Machine-learning estimates, not calculations

According to ML-estimated HSE06, Y replacing Al next to Nb replacing La in rhombohedral perovskite LaAlO3 has a binding energy (positive if they attract) (Nb_La(-1) + Y_Al(0) → Nb_La–Y_Al(-1)) of 0.42 eV.
According to ML-HSE06, F in an interstitial position next to Ni replacing Ge in zinc-blende SiGe [F-43m] (ordered alloy) (remark: shallow levels aren't counted) has a transition level above valence band (-1/-2) of 1.04 eV.
According to ML-HSE06, Hf replacing B next to Fe replacing B in c-BAs has a binding energy (positive if they attract) (Fermi level at the conduction band's bottom) of 0.54 eV.
At the ML-estimated HSE06 level, interstitial F next to interstitial H in C [Fd-3m] (remark: shallow levels aren't counted) shows a transition level above valence band (0/-1) of 3.65 eV.
At the ML-predicted HSE06 level, N in an interstitial position next to Mn in an interstitial position in c-Si shows a binding energy (positive if they attract) (Mn_i(+1) + N_i(0) → Mn_i–N_i(+1)) of 2.12 eV.
According to estimated r2SCAN, diffusion of interstitial Sr in corundum Al2O3 (charge state +2) has a migration barrier of 3.03 eV.
According to ML-estimated HSE06, the O self-interstitial next to Zr replacing Ga in Ga1 In1 O4 Zn1 [P2/m] (ordered alloy) has a binding energy (positive if they attract) (between neutral defects) of 0.71 eV.
At the estimated HSE06 level, Ni in an interstitial position next to Cl replacing C in 4H-SiC (remark: shallow levels aren't counted) shows a transition level below conduction band (+2/+1) of 1.14 eV.